CaTiO₃/LaInO₃ heterojunction, (001) orientation, at the in-plane lattice constant of BaSn₀.₇₅Ge₀.₂₅O₃ by an ML model of a dielectric-dependent hybrid with spin–orbit coupling (remark: this method failed a lab check) -> conduction-band offset (LaInO₃ minus CaTiO₃) 1.33 eV
amorphous Sn₀.₈₄Hf₀.₁₆O₂ by ML-r2SCAN+rVV10 (remark: a learned potential made the glass) -> density (d) 7.02 g/cm^3